At the ML-r²SCAN level, Ga2SnS5 (Pnnm) shows an ion-clamped dielectric constant (r²SCAN) of 5.76.
According to ML-r2SCAN+rVV10, amorphous Cu62Ta38 oxynitride with 23% N (remark: a learned potential made the glass) has a mass density (ρ) of 7.21 g cm⁻³.
According to ML-DD-RSH-CAM, a F monovacancy (V_F) in C8H4F3Cl (P21/c) (remark: further charges may be stable) has a trap level Et − Ev (+1/0) of 2.02 eV.
At the ML-r2SCAN+rVV10 level, MnNO2Ta (Cc) shows a shear modulus of elasticity of 81 GPa.
According to ML-r2SCAN+rVV10, a-SiTeTiOx (Si:Te:Ti = 50:34:16) (remark: a learned potential made the glass) has a ΔEf of -2.36 eV/atom.
According to ML-r2SCAN+rVV10 with HSE06 band edges, a La(111)/Hf-terminated orthorhombic perovskite-structured SrHfO3(101) stack has a ΦBn of 1.21 eV.
According to ML-r2SCAN with HSE06's shift, amorphous zirconium lanthanum oxynitride (Zr0.6La0.4O0.737N0.708) (remark: a learned potential made the glass; this method failed a lab check) has an estimated Tauc bandgap Eg of 2.99 eV.
At the ML-r²SCAN level, I6K2O18Zr (R-3) shows a low-frequency dielectric constant of 14.8.
According to ML-r²SCAN, a-Al0.37Si0.34Sc0.29Ox (remark: a learned potential made the glass) has a formation energy E_f of -3.21 eV/atom.
According to ML-r2SCAN+rVV10 with HSE06 band edges, Fm-3m Cu(111) on I4/mmm Ba2SnO4(001) (remark: this method failed a lab check) has a ΦBn of 1.50 eV.
At the ML-r2SCAN+rVV10 with HSE06 band edges level, marcasite-type OsSb2(010) grown on cubic BaS(100) shows a valence band offset ΔEv (positive if lower in BaS) of 0.73 eV.
At the ML-r²SCAN level, the (201) surface of PbTl2 (C2/m) shows a work function φ of 3.68 eV.
At the ML-r²SCAN level, SmCa2H7 (P41212) shows an electron effective mass of 1.41 m₀.
At the ML-r²SCAN level, the (112) facet of BaIn2PtRh (P4/nmm) shows a work function φ of 3.47 eV.
According to ML-r²SCAN, Pr2MgFeO6 (P31c) has a ΔHf of -2.90 eV/atom.
At the ML-r2SCAN+rVV10 with HSE06 band edges level, Zn on the S site (Zn_S) in MgS27Zn26 (F-43m) (in the growth that favours it most) (remark: further charges may be stable) shows a defect formation enthalpy with the Fermi energy at midgap of 2.66 eV.